Estimated by a model fitted to DFT

[estimated HSE] rutile TiO2, C interstitial defect paired with a C interstitial defect (C_i–C_i): binding energy (positive if they attract) (C_i(0) + C_i(0) → C_i–C_i(0)) = 2.02 eV
[ML-predicted HSE] sinoite (Si2N2O), Al on the Si site paired with As on the O site (AlSi–AsO) (remark: shallow levels aren't counted): transition level above valence band (+3/+1) = 0.8 eV
[ML-estimated HSE] polar orthorhombic HfO2 (space group Pca2_1), Ag on the Hf site paired with a Cu interstitial defect (Ag_Hf–Cu_i) (remark: shallow levels aren't counted): transition level above valence band (-1/-2) = 3.09 eV
[estimated HSE] wurtzite BeO (space group P63mc), B on Be's site next to Fe on Be's site: binding energy (positive if they attract) (Fermi level at mid-gap) = 0.25 eV